At the ML-DFT (r2SCAN) level, CsHgZnF6 in Imma shows an E_form of -2.15 eV/atom. According to ML-DFT (r2SCAN), Sr2SnO4 in I4/mmm has an ε_inf of 3.62. At the ML-DFT (r2SCAN) level, Na3CrTi2S6 in C2/m shows an E_form of -1.48 eV/atom. According to ML-r²SCAN with hybrid band edges, the Lu0.7La0.3O1.5–GaN interface (remark: a learned potential made the glass; this method failed a lab check) has a conduction-band offset ΔE_c (Lu0.7La0.3O1.5 minus GaN) of 1.51 eV.